{"compound": "anti-rutile-structured Ti2N(111) with a Ga(010) overlayer", "method": "ML-r2SCAN+rVV10", "remark": "this method failed a lab check", "work of separation [J/m²]": 2.25}
{"compound": "Cu3Au(111) on VN(001) (rock salt structure)", "method": "ML-r2SCAN+rVV10", "remark": "this method failed a lab check", "work of separation [J/m²]": 1.69}
{"compound": "thortveitite-structured Sc2Si2O7(110) with a Na(110) overlayer", "method": "ML-r2SCAN+rVV10", "remark": "this method failed a lab check", "work of separation [J/m²]": 0.52}
{"compound": "B-terminated CuAl2-structured Ta2B(001) with a Bi(0001) overlayer", "method": "ML-r2SCAN+rVV10", "remark": "this method failed a lab check", "work of separation [J/m²]": 1.30}
{"compound": "orthorhombic perovskite-structured LaInO3(010) with a TiAl(101) overlayer", "method": "ML-r2SCAN+rVV10", "remark": "this method failed a lab check", "work of separation [J/m²]": 3.30}
{"compound": "Os(0001) on Pd2Si(0001) (Fe2P structure)", "method": "ML-r2SCAN+rVV10", "remark": "this method failed a lab check", "work of separation [J/m²]": 3.67}
{"compound": "wurtzite-structured BeO(10−10) with a Ce(001) overlayer", "method": "ML-r2SCAN+rVV10", "remark": "this method failed a lab check", "work of separation [J/m²]": 0.94}
{"compound": "scheelite-structured CaMoO4(001) with a Fe(110) overlayer", "method": "ML-r2SCAN+rVV10", "remark": "this method failed a lab check", "work of separation [J/m²]": 1.31}